{"compound": "Sr₃GeO(010) with an AlGaN₂(100) [wurtzite (11-20)] overlayer", "method": "ML-r²SCAN+rVV10", "remark": "this method failed a lab check", "work of separation [J/m²]": 1.61}
{"compound": "BaSrTi₂O₆(100) [perovskite (110)] with a CaMnO₃(001) overlayer", "method": "ML-r²SCAN+rVV10", "remark": "this method failed a lab check", "work of separation [J/m²]": 3.19}
{"compound": "NiSi(011) with a SrTa₂O₆(100) overlayer, fit 4", "method": "ML-r²SCAN+rVV10", "remark": "this method failed a lab check", "work of separation [J/m²]": 1.36}
{"compound": "I41/amd TiO2(101) on P4/nmm LaOF(100)", "method": "ML-r²SCAN+rVV10", "remark": "this method failed a lab check", "work of separation [J/m²]": 1.02}
{"compound": "Sb₂Se₃(100) with a Ru(101̄0) overlayer", "method": "ML-r²SCAN+rVV10", "remark": "this method failed a lab check", "work of separation [J/m²]": 2.54}
{"compound": "ilmenite-type CaSnO₃(0001) with a Lu(0001) overlayer, fit 2", "method": "ML-r²SCAN+rVV10", "remark": "this method failed a lab check", "work of separation [J/m²]": 2.34}
{"compound": "Fm-3m La(111) on Pn-3m Cu2O(110)", "method": "ML-r²SCAN+rVV10", "remark": "this method failed a lab check", "work of separation [J/m²]": 3.68}
{"compound": "InP(100) with a Ga₂AsP(112) [zincblende (110)] overlayer", "method": "ML-r²SCAN+rVV10", "remark": "this method failed a lab check", "work of separation [J/m²]": 1.15}